Estimates for ideal, clean interfaces

* Pm-3m TiRu(100) on Fd-3m ZnRh2O4(100): ML-r²SCAN+rVV10 (remark: this method failed a lab check: work of separation) work of separation 5.87 J/m²
* tetragonal Mo₅Ge₃(110) on a TiSi₂(010) (Fddd) substrate: ML-r²SCAN+rVV10 work of separation 3.69 J/m²
* cubic ZrN(100) on a monoclinic Sr₂Ru₃O₁₀(100) substrate: ML-r²SCAN+rVV10 work of separation 3.06 J/m²
* R-3m Bi(01-12) on R3m GeTe(11-20): ML-r²SCAN+rVV10 (remark: this method failed a lab check: work of separation) work of separation 0.46 J/m²
* cubic NiAl(110) on a hexagonal Zr₅Si₃(0001) substrate: ML-r²SCAN+rVV10 work of separation 2.98 J/m²
* tetragonal SnO₂(101) on a cubic Rb₂O(111) substrate: ML-r²SCAN+rVV10 work of separation 0.79 J/m²
* orthorhombic HfGe₂(010) on a cubic ThN(100) substrate: ML-r²SCAN+rVV10 work of separation 3.25 J/m²
* P-6m2 InSe(0001) on P63/mmc ScAl3C3(0001): ML-r²SCAN+rVV10 work of separation 1.05 J/m²
* cubic Cu₃Au(100) on a tetragonal Hf₂Ge(101) substrate: ML-r²SCAN+rVV10 work of separation 3.47 J/m²
* hexagonal LaCu₂(101̄1) on a hexagonal NbN(101̄0) substrate: ML-r²SCAN+rVV10 work of separation 2.41 J/m²
* Au(001) on ZrO2(001) (tetragonal zirconia structure): ML-r²SCAN+rVV10 (remark: this method failed a lab check: a work of adhesion's change between two substrates) work of separation 0.64 J/m²
* V-terminated V₃Si(111) (A15 structure) with a Cd(0001) overlayer: ML-r²SCAN+rVV10 (remark: this method has passed no lab check, and failed one on pairs that react) work of separation 2.38 J/m²